Machine-learning estimates, not calculations

We ran ML-estimated HSE06 hybrid DFT on Ti_{Mo}-Li_{Mo} in molybdenite (molybdenum disulfide) [P63/mmc] and found that its complex binding energy (neutral pair from neutral constituents, positive if bound) is 0.76 eV.
When Ge on Hf's site next to interstitial Hf in HfSiO4 [I41/amd] is calculated with ML-predicted HSE06 hybrid DFT, the complex binding energy (Ge_{Hf}²⁻ + Hf_{i}²⁺ ⇌ (Ge_{Hf}-Hf_{i})⁰, positive if bound) is 3.99 eV.
When Sc_{Al}-Lu_{Al} in rhombohedral lanthanum aluminate [R-3c] is calculated with ML-estimated HSE06 hybrid DFT, the complex binding energy (Lu_{Al}⁺ + Sc_{Al}⁰ ⇌ (Lu_{Al}-Sc_{Al})⁺, positive if bound) is 0.06 eV.
We ran ML-estimated HSE06 hybrid DFT on W_{Hf}-Ta_{Hf} in monoclinic hafnium oxide [P21/c] (remark: shallow levels aren't counted) and found that its (2−/3−) thermodynamic transition level above the valence band edge is 5.52 eV.
When substitutional vanadium on the Si site neighboring substitutional Pd on the Si site in 4H-silicon carbide [P63mc] is calculated with surrogate HSE06 hybrid DFT, the complex binding energy (Pd_{Si}⁰ + vanadium_{Si}⁺ ⇌ (Pd_{Si}-vanadium_{Si})⁺, positive if bound) is 0.23 eV.
When N_{i}-Be_{i} in gallium nitride is calculated with ML-HSE06 hybrid DFT, the complex binding energy (Be_{i}²⁺ + N_{i}⁺ ⇌ (Be_{i}-N_{i})³⁺, positive if bound) is -0.85 eV.
We ran ML-HSE06 hybrid DFT on Cl on O's site next to Ti on Sr's site in tetragonal SrTiO3 [I4/mcm] and found that its complex binding energy (EF at the CBM, positive if bound) is 0.23 eV.
We ran ML-estimated r2SCAN meta-GGA on migration of the Te interstitial in bixbyite yttrium oxide [Ia-3] (net charge +4) and found that its migration barrier is 1.99 eV.
When K_{In}-Cd_{In} in indium phosphide is calculated with ML-predicted HSE06 hybrid DFT, the complex binding energy (EF at the CBM, positive if bound) is -0.54 eV.
We ran estimated HSE06 hybrid DFT on migration of the Mn interstitial in corundum alumina [R-3c] (doubly positive) and found that its migration barrier is 3.15 eV.
We ran ML-HSE06 hybrid DFT on V_{Al}-P_{Al} in aluminum nitride and found that its complex binding energy (neutral pair from neutral constituents, positive if bound) is 6.17 eV.
When N_{O}-K_{Hf} in monoclinic HZO [Pc] (ordered alloy) is calculated with estimated HSE06 hybrid DFT (remark: shallow levels aren't counted), the (3+/2+) thermodynamic transition level above the valence band edge is 0.87 eV.
We ran estimated HSE06 hybrid DFT on Cr_{i}-Cl_{O} in beta-gallium oxide (remark: shallow levels aren't counted) and found that its (3+/2+) thermodynamic transition level above the valence band edge is 2.39 eV.
We ran ML-HSE06 hybrid DFT on Se_{Si}-Be_{Si} in silicon and found that its complex binding energy (Be_{Si}²⁻ + Se_{Si}²⁺ ⇌ (Be_{Si}-Se_{Si})⁰, positive if bound) is 2.11 eV.
We ran ML-HSE06 hybrid DFT on Sn_{Ge}-C_{O} in quartz-type germanium dioxide (remark: shallow levels aren't counted) and found that its (−/2−) thermodynamic transition level above the valence band edge is 4.67 eV.
When Te_{O}-Ge_{Si} in alpha-quartz silica is calculated with surrogate HSE06 hybrid DFT, the complex binding energy (neutral pair from neutral constituents, positive if bound) is 0.63 eV.
When S_{O}-Ge_{Zr} in monoclinic zirconia [P21/c] is calculated with ML-estimated HSE06 hybrid DFT (remark: shallow levels aren't counted), the (4+/2+) thermodynamic transition level above the valence band edge is 1.67 eV.
When Cr_{i}-Cd_{B} in cubic boron nitride [F-43m] is calculated with surrogate HSE06 hybrid DFT, the complex binding energy (Cd_{B}⁻ + Cr_{i}⁺ ⇌ (Cd_{B}-Cr_{i})⁰, positive if bound) is 1.46 eV.
We ran ML-HSE06 hybrid DFT on N_{i}-V_{As} in aluminum arsenide (remark: shallow levels aren't counted) and found that its (−/2−) thermodynamic transition level above the valence band edge is 1.97 eV.
We ran surrogate r2SCAN meta-GGA on Ti-vacancy-assisted migration of Ti-site K in titanium nitride and found that its migration barrier is 3.84 eV.
We ran surrogate HSE06 hybrid DFT on H_{i}-Co_{i} in zinc oxide (remark: shallow levels aren't counted) and found that its (2+/0) thermodynamic transition level above the valence band edge is 2.53 eV.
When F on N's site next to O on Si's site in Si2N2O [Cmc21] is calculated with ML-HSE06 hybrid DFT (remark: shallow levels aren't counted), the (0/−) thermodynamic transition level above the valence band edge is 3.88 eV.
We ran surrogate HSE06 hybrid DFT on C_{i}-Be_{La} in A-type lanthanum oxide and found that its complex binding energy (neutral pair from neutral constituents, positive if bound) is 3.64 eV.
When S_{O}-N_{O} in bixbyite indium oxide is calculated with ML-HSE06 hybrid DFT (remark: shallow levels aren't counted), the (+/−) thermodynamic transition level above the valence band edge is 2.43 eV.